A fitted model's guesses for real and hypothetical materials (not calculations)

Formula  Functional  Remark  n-SBH [eV]
BAs(111)A with a Cu(100) overlayer, coincidence cell 2  ML-r²SCAN+rVV10 with HSE06 band edges  this method failed a lab check  1.3